# Values estimated by a neural network for materials that may not exist (not simulated directly)

With ML-r2SCAN, we obtain for amorphous In40Zn34Hf26 oxide (remark: a learned potential made the glass) a dielectric constant κ (static) of 17.
Calculations on a film of Ni3B(010) [Pnma] on W(110) [Im-3m] with ML-r²SCAN+rVV10 (remark: this method failed a lab check) yield a work of separation of 5.6 J/m².
Calculations on a neutral Ge vacancy in Fe2GeO5 (Cmcm) (Ge-rich) with ML-r²SCAN+U yield an E_f of 7.9 eV.
Calculations on ordered VP1.5Sb0.5 (P-3m1) with ML-r2SCAN yield a bulk modulus B of 93 GPa.
With ML-HSE06+SOC, we obtain for InAs1−xPx (x = 0.9375)/AlxGa1−xAs (x = 0.375) on In0.125Ga0.875As(001) (remark: this method failed a lab check) a valence band offset of InAs0.0625P0.9375 with respect to Al0.375Ga0.625As of -0.1 eV.
Calculations on melt-quenched amorphous S0.89Ga0.11 with ML-HSE06 (remark: a learned potential made the glass) yield a predicted gap without tail states of 2.6 eV.
With ML-r2SCAN, we obtain for SmP5O14 (P21/c) an ε_inf of 2.6.
Calculations on melt-quenched amorphous S0.67Ga0.25In0.08 with ML-r²SCAN+rVV10 (remark: a learned potential made the glass) yield an E_form of -0.5 eV atom⁻¹.